ML estimates for materials that may not exist:

| crystal | symmetry | case | theory | swap energy ΔE_swap for two nearby atoms [eV] |
|---|---|---|---|---|
| TaNb2Ni6Bi3O18 | P1 | (Bi_Ta + Ta_Bi) defect complex, charge: 0 | ML-r²SCAN | 1.5 |
| Ag2PdO2 | Immm | (Ag_Pd + Pd_Ag) defect complex, charge: 0 | ML-r²SCAN | 1.2 |
| Hf2NbWC4 | Pmmn | (Hf_Nb + Nb_Hf) defect complex, charge: 0 | ML-r²SCAN | -0.2 |
| InSnSbSe | R3m | (Sn_In + In_Sn) defect complex, charge: 0 | ML-r2SCAN+rVV10 | 0.4 |
| PtAs2 | P21/c | (As_Pt + Pt_As) defect complex, charge: 0 | ML-r²SCAN | 3.8 |
| Ge3PS4 | I-42m | (P_Ge + Ge_P) defect complex, charge: 0 | ML-r²SCAN | 0.3 |
| Sr2In3Al | Cm | (Al_Sr + Sr_Al) defect complex, charge: 0 | ML-r²SCAN | 2.2 |
| Lu2ScTl3Fe2 | Cmcm | Fe and Tl on each other's sites, charge: 0 | ML-r²SCAN | 0.9 |
| Zn3Cu3As2O8 | I-42m | (Cu_As + As_Cu) defect complex, charge: 0 | ML-r²SCAN | 1.6 |
| Ni2InAl | Fm-3m | (Ni_Al + Al_Ni) defect complex, charge: 0 | ML-r²SCAN | 1.3 |
| Cr5Al22 | Fdd2 | Al and Cr on each other's sites, charge: 0 | ML-r²SCAN | 0.9 |
| SbRu4W3O16 | Cmme | W and Ru on each other's sites, charge: 0 | ML-r²SCAN | 0.2 |
| U6Sb2PRh9 | P63/mmc | (Rh_P + P_Rh) defect complex, charge: 0 | ML-r²SCAN | 1.6 |
| SrMg2Ni9 | R-3m | (Sr_Mg + Mg_Sr) defect complex, charge: 0 | ML-r²SCAN | 0.9 |
| Cu3GaAl8O15 | Cm | (Cu_Ga + Ga_Cu) defect complex, charge: 0 | ML-r²SCAN | 1.4 |
| Zr2ZnN | P63/mmc | (Zr_Zn + Zn_Zr) defect complex, charge: 0 | ML-r²SCAN | 2.9 |
| IrPdP | P4/nmm | Pd and Ir on each other's sites, charge: 0 | ML-r²SCAN | 1.4 |
| CoMn2S4 | Imma | (S_Mn + Mn_S) defect complex, charge: 0 | ML-r2SCAN+rVV10 | 3.3 |
| SnGe7 | P-43m | (Ge_Sn + Sn_Ge) defect complex, charge: 0 | ML-r²SCAN | -0.2 |
| Cs2Y2S3 | R-3m | (Cs_S + S_Cs) defect complex, charge: 0 | ML-r²SCAN | 4.4 |
| Cs4K2SbAs | P-6m2 | (Sb_Cs + Cs_Sb) defect complex, charge: 0 | ML-r2SCAN+rVV10 | 2.0 |
| Bi2Se3 | P21/c | (Bi_Se + Se_Bi) defect complex, charge: 0 | ML-r2SCAN+rVV10 | 2.0 |
| Li2Ca5Al9 | P4/nmm | (Al_Li + Li_Al) defect complex, charge: 0 | ML-r²SCAN | 0.7 |
| Co2ZnAs3 | P4/mmm | (Co_Zn + Zn_Co) defect complex, charge: 0 | ML-r²SCAN | 1.1 |
| Cu2Al | P42/mnm | (Al_Cu + Cu_Al) defect complex, charge: 0 | ML-r²SCAN | 0.8 |
| Sc3TiN4 | Pm-3m | (Sc_N + N_Sc) defect complex, charge: 0 | ML-r²SCAN | 12.5 |
| monoclinic LiErO2 | - | (Er_Li + Li_Er) defect complex, charge: 0 | ML-r²SCAN | 1.9 |
| CaRh6Si4 | P-6m2 | Rh and Ca on each other's sites, charge: 0 | ML-r²SCAN | 4.0 |
| BaAsCo2O6 | P4/mmm | (Ba_As + As_Ba) defect complex, charge: 0 | ML-r2SCAN+U | 5.3 |
| Ca7CoN6 | P1 | (Co_N + N_Co) defect complex, charge: 0 | ML-r²SCAN | 2.5 |
| Sc3MnAs3Ge2 | P21212 | As and Ge on each other's sites, charge: 0 | ML-r²SCAN | 0.6 |
| Bi4Nb2O11 | P-1 | (Bi_Nb + Nb_Bi) defect complex, charge: 0 | ML-r²SCAN | 1.8 |